Estimates for ideal, clean interfaces

compound, theory, work per unit area to separate the interface into two free surfaces [J/m2]
YPt2 (110) with a Pd (100) overlayer, ML-r2SCAN+rVV10, 3.4
P63/mmc Re(10-10) on P213 RhSi(100), ML-r2SCAN+rVV10, 3.89